Approximate values from a learned model for materials that may not exist (not simulated directly)

[ML-r²SCAN+rVV10] AgAsSe3 (No. 12): electronic DOS g(EF) = 0.222 per eV per atom
[ML-DFT (r2SCAN)] La6Na5Si (No. 65): interband ε2 at 0.5 eV = 69
[ML-r²SCAN+U] Cs2TiNb6O18 (No. 164), temp. 300 K: median τph (heat carriers) = 2.41 ps
[ML-r²SCAN+rVV10] Al4Si7Ge7O2 (No. 148): atomization energy per atom = 4.57 eV/atom
[ML-r²SCAN+rVV10 shifted to the HSE06 gap] ThSe2Cl2 (C2/m): direct absorption onset at α = 10 μm⁻¹ = 3.31 eV
[ML-DFT (r2SCAN)] Sc2Si2Pd7Pt2 (No. 65): energy width ΔE of the hyperbolic window = 0.000 eV
[ML-r²SCAN+rVV10] Ca2ZnTe (No. 63): interband ε2 at 3 eV = 5.07
[ML-DFT (r2SCAN)] Mn4Ir3Al (No. 123): daylight transmittance of a 10 nm film = 15.8 %
[ML-r²SCAN+rVV10 shifted to the HSE06 gap] C10H18Ge8NiO2 (No. 2): birefringence Δn at 589 nm = 0.182
[ML-DFT (r2SCAN)] MnNi2As (No. 2): degree of spin polarisation at the Fermi energy = -8 %
[ML-r²SCAN+U shifted to the HSE06 gap] ZrVO4 (Cmmm): ideal PCE at 0.5 μm absorber thickness (direct transitions only) = 4.6 %
[ML-r²SCAN with spin–orbit coupling] Cs2CdP2O7 (No. 62): conduction-band spin splitting = 0.0 meV
[ML-DFT (r2SCAN)] Y2IrInC (No. 123): magnetic moment per atom = 0.000 Bohr magnetons per atom
[ML-DFT (r2SCAN)] Ir3AlC (No. 166): lattice vibrational free energy at 50 K = 47.6 meV/atom
[ML-DFT (r2SCAN)] SiB4O8 (No. 9): atomic volume = 8.34 Å³ per atom
[ML-DFT (r2SCAN)] LaRhAl4In2 (No. 123): interband ε2 at 0.75 eV = 37.8
[ML-DFT (r2SCAN)] BHSeO3 (P212121): energy offset between the first and second valence bands = 0.000 eV
[ML-DFT (r2SCAN)] MoFe2Ru (F-43m): atomization energy per atom with SOC = 5.12 eV/atom
[ML-DFT (r2SCAN)] AgP3O8 (No. 12): universal elastic anisotropy index = 4.1
[ML-DFT (r2SCAN)] Zr4Sc15Ga3Ge2 (No. 156): reflectance at 650 nm = 53.9 %
[ML-DFT (r2SCAN)] BaSnRh (No. 74): 66 component of the elastic stiffness tensor in Voigt notation = 20.9 GPa
[ML-DFT (r2SCAN)] Sc2Pt2Zn (No. 15): absorption cross section per unit volume of a small sphere in water from 700 to 1350 nm = 5.62 μm²/μm³
[ML-DFT (r2SCAN)] Sn3P (No. 148): ρλ along the most favorable axis = 18.3 ×10⁻¹⁶ Ω m²
[ML-DFT (r2SCAN)] LaNiCuAs2 (P4/nmm): daylight transmittance of a 10 nm film = 27.1 %